ML estimates for real and hypothetical materials (not calculations).

Q: What does ML-DFT (r2SCAN) give for CsCaF3 (Pm-3m) (remark: without LO-TO splitting)?
A: The highest-frequency Γ mode without LO–TO splitting is 363 cm⁻¹.

Task: estimate the ML-r2SCAN+U+rVV10 result for Mn3PdO8 (R-3m).
Answer: effective mass of a hole (m*h) 4.1 mₑ

Q: What does ML-r2SCAN+rVV10 give for monolayer WSSe (Se side down) on Al(110)?
A: The Wad (unrelaxed) is 0.48 J m-2.

Task: estimate the ML-r2SCANh result for Zn2Sn4GeAs5N3 (C2).
Answer: static dielectric constant ε0 15.4

Q: What does ML-r2SCAN+rVV10 with HSE06 band edges give for monolayer WSSe (S side down) on RuAl(110) (remark: this method failed a lab check)?
A: The φBn is 0.70 eV.

Q: What does ML-DFT (r2SCAN) give for the (-111) face of Zr15GeO32 (P1)?
A: The surface energy σ is 1.23 J m-2.

Q: What does ML-r2SCAN+rVV10 give for Mg(SeH)I (P63mc)?
A: The effective mass of a hole (m*h) is 1.33 mₑ.

Task: estimate the ML-DFT (r2SCAN) result for Sc4CuZn2Al (R-3m).
Answer: shear modulus 47.8 GPa

Task: estimate the ML-hybrid DFT (HSE06) result for a carbon atom occupying an oxygen lattice site in BAsO4 (P3121) (remark: further charges may be stable).
Answer: acceptor level (0/−1) above Ev 4.46 eV

Task: estimate the ML-r2SCAN+rVV10 result for amorphous Hf0.89Ta0.11O2.055 (remark: a learned potential made the glass).
Answer: E 146 GPa

Q: What does ML-r2SCAN+rVV10 with HSE06 band edges give for a strontium atom occupying a beryllium lattice site in AgBe2AlSe4 (I-42m) (in the growth regime where the defect forms most readily) (remark: further charges may be stable)?
A: The E_form (EF at midgap) is 1.84 eV.

Task: estimate the ML model of the study of adsorption in HSE06+D4 (starting from r2SCAN's structures) result for the (110) face of YSiRu2 (Fm-3m).
Answer: ΔE_ads(H2O) at the HSE06-D4 level -1.00 eV